Sn2Ta in Pnnm, No. 58 by ML-r²SCAN → absorption cross section per unit volume of a small sphere in water from 400 to 700 nm 9.9 μm²/μm³
PtMoAgY in P4mm, No. 99 by ML-r²SCAN → absorption cross section per unit volume of a small sphere in water from 400 to 700 nm 12.5 μm²/μm³
RhBaCa3 in C2/m, No. 12 by ML-r²SCAN → absorption cross section per unit volume of a small sphere in water from 400 to 700 nm 37.4 μm²/μm³
Ti5Ge3Sr in P63/mcm, No. 193 by ML-r²SCAN → absorption cross section per unit volume of a small sphere in water from 400 to 700 nm 15.7 μm²/μm³